# Properties predicted by machine learning for known or invented materials (not first-principles results)

ML-DFT-r2SCAN predicts that U2O2Te (I4/mmm) has a width of hyperbolic range of 0.000 eV.
ML-DFT-r2SCAN gives Ba2PdAl7 (P-4m2) a width of hyperbolic range of 0.000 eV.
ML-DFT-r2SCAN gives TiMg2Au4Zn (R-3m) a width of hyperbolic range of 0.000 eV.
ML-DFT-r2SCAN predicts that parkerite-type Ni3Bi2S2 has a width of hyperbolic range of 0.000 eV.
ML-DFT-r2SCAN gives SrMgNiGe2 (I-4m2) a width of hyperbolic range of 0.000 eV.
ML-DFT-r2SCAN predicts that Fe5TaC4 (C2/m) has a width of hyperbolic range of 0.000 eV.
ML-DFT-r2SCAN gives Fe5Mo4Au (P4/mmm) a width of hyperbolic range of 0.000 eV.
ML-r2SCAN+rVV10 gives Ca2PdIn (R3m) a width of hyperbolic range of 0.000 eV.